Machine-learning estimates, not calculations

GaP, strontium-for-gallium substitution neighboring a hafnium-for-gallium substitution by ML-predicted DFT-HSE06 (remark: shallow levels aren't counted) => ε(+/0) − Ev 0.02 eV